Estimated by a model fitted to DFT

ML-estimated DFT-r2SCAN run on orthorhombic yttrium fluoride in Pnma, interstitial As (As(i)) diffusion, charge state -1 finished: migration barrier = 0.68 eV
surrogate DFT-r2SCAN run on CaF2 in Fm-3m, Be migration by the interstitial mechanism, fluorite-type, charge +2 finished: migration barrier = 0.95 eV
estimated DFT-r2SCAN run on diamond-cubic carbon in Fd-3m, interstitial As (As(i)) diffusion, charge state +1 finished: migration barrier = 4.52 eV
estimated DFT-HSE06 run on zinc-blende ZnS in F-43m, Zn-vacancy-assisted migration of Zn-site Al, charge state -1 finished: migration barrier = 1.64 eV
ML-predicted DFT-r2SCAN run on Ga2O3 in C2/m, C migration by the interstitial mechanism, β-phase, charge +2 finished: migration barrier = 1.14 eV
ML-DFT-r2SCAN run on wurtzite zinc oxide in P6_3mc, interstitial Re (Re(i)) diffusion, charge state +1 finished: migration barrier = 1.49 eV
surrogate DFT-r2SCAN run on zinc-blende gallium antimonide in F-43m, Ga-vacancy-assisted migration of Ga-site Ti, charge state -4 finished: migration barrier = 2.11 eV
ML-estimated DFT-r2SCAN run on 3C-silicon carbide in F-43m, interstitial Mo (Mo(i)) diffusion, charge state +2 finished: migration barrier = 2.24 eV
estimated DFT-r2SCAN run on α-quartz silica in P3_221, interstitial Fe (Fe(i)) diffusion, charge state +3 finished: migration barrier = 0.21 eV
ML-DFT-r2SCAN run on LiTaO3 in R3c, Au migration by the interstitial mechanism, rhombohedral, charge -1 finished: migration barrier = 0.96 eV
surrogate DFT-r2SCAN run on corundum alumina in R-3c, interstitial Fe (Fe(i)) diffusion, charge state +1 finished: migration barrier = 2.71 eV
estimated DFT-r2SCAN run on zinc-blende gallium arsenide in F-43m, Ga-vacancy-assisted migration of Ga-site Re, charge state +1 finished: migration barrier = 2.44 eV
ML-DFT-r2SCAN run on anatase titanium dioxide in I4_1/amd, Ti-vacancy-assisted migration of Ti-site Fe, charge state -4 finished: migration barrier = 2.26 eV
ML-DFT-r2SCAN run on GeO2 in P3121, Pd migration by the interstitial mechanism, α-quartz, charge +1 finished: migration barrier = 0.39 eV
ML-estimated DFT-HSE06 run on polar orthorhombic hafnium oxide in Pca2_1, interstitial Pd (Pd(i)) diffusion, charge state +1 finished: migration barrier = 1.8 eV
ML-DFT-r2SCAN run on diamond-cubic germanium in Fd-3m, interstitial Nb (Nb(i)) diffusion, charge state +2 finished: migration barrier = 1.53 eV